Estimated by a model fitted to DFT

According to surrogate r2SCAN+rVV10, the cubic C(110)/CuAlS2(110) interface has a separation work of 1.35 J/m².